Learned estimates of DFT results (not first-principles results)

At the ML-DFT (r2SCAN) level, monoclinic Li₂O₁₁V₄ (space group C2/m, no. 12) shows a highest spin moment in any atom-centred sphere of 0.67 μB.
According to ML-r2SCAN+U, monoclinic CaCo₂InKMg₃₀O₃₅ (space group Cc, no. 9) has a highest spin moment in any atom-centred sphere of 2.49 μB.